Estimates, from a fitted model

Columns: ML-estimated modulus of elasticity [GPa]; ML-estimated shear modulus [GPa]; ML-estimated volume per atom [Å³ per atom]
Ga2TeSe4: 49.4 20.7 26.0
Ir0.7Mn3Rh0.3N0.75: 230 93 12.23
ordered TiGe0.5Si0.5: 213 84 15.54
SnBaB2O6: 110 42.7 12.63
Cr0.36Ni5.64 [Fm-3m, #225]: 226 85 10.94
La2C: 65 25.4 26.8
BaZn2: 27.8 10.4 26.8
Eu2MoSe3O12: 73 28.7 14.09
V0.78Nb0.22: 109 41.0 14.80
CoHfN5TaVZr: 337 132 10.67
CaSb2Au: 54 20.0 25.2
Zr0.72Ta0.28B2: 544 241 9.81
Mo2Ba: 63 24.1 24.1
Nb2In0.67Sn0.33C: 235 94 15.57
MnH12I2O6: 21.7 8.6 12.36
TbSn1.01Ge0.99: 106 41.8 23.4
SmRh2Ge1.9Si0.1: 176 67 17.47
Hf0.35Nb0.65B2: 544 228 9.18
Nb0.92Ta0.08C0.87 [Fm-3m, #225]: 450 189 11.44
Zr2Cd3S7: 63 24.0 22.6
PTaCr2O8: 221 88 11.15
Ti2Hf2Si2BO8: 207 79 12.01
Ru3HfSe: 220 85 15.58
Ni9In20Sm10: 95 36.2 21.5
Al1.16Pt2.84: 238 88 14.58
Ba0.92Ni4Sn7.54Sb4.46 [Im-3, #204]: 109 42.1 22.9
Co8.9Mo4.1: 304 110 12.10
CTm2Co2Si2: 198 77 14.96
Sc2MgTeO7: 231 89 11.08
YbScSi2O7: 200 70 12.03
FeMn: 212 83 11.99
Bi2NiBaS5: 60 23.8 23.9